Task: estimate the ML-r2SCAN meta-GGA result for AlSn2Si2 in P1.
Answer: net spin moment 0.000 μ_B/atom

Q: What does ML-r2SCAN meta-GGA give for CaBMg2 in Cmcm?
A: The absorptive part ε2 of the complex permittivity for 633 nm light is 13.3.

Q: What does ML-r2SCAN meta-GGA give for YSrS3 in C2/m?
A: The shear wave velocity is 2.67 km/s.

Q: What does ML-r2SCAN meta-GGA give for SrPt(SeO3)2 in C2/c?
A: The elastic constant C66 is 12.6 GPa.